Rough figures, taken from calculations and perturbed at random

compound	symmetry	case	functional	remark	result
monoclinic HfO2	P21/c	Ca on Hf's site next to La on Hf's site	approximate HSE06 hybrid DFT	the host may rearrange around Ca_Hf–La_Hf(0); the host may rearrange around Ca_Hf(0)	binding energy (neutral pair from neutral constituents, energy released on pairing) 0.98 eV
diamond cubic Si	Fd-3m	C on Si's site next to C on Si's site	approximate HSE06 hybrid DFT	-	binding energy (E_F = E_v + E_g/2, energy released on pairing) -1.14 eV
4H-carborundum	-	V_C–Hᵢ complex	approximate HSE06 hybrid DFT	-	binding energy (n-type limit, E_F = E_c, energy released on pairing) 1.09 eV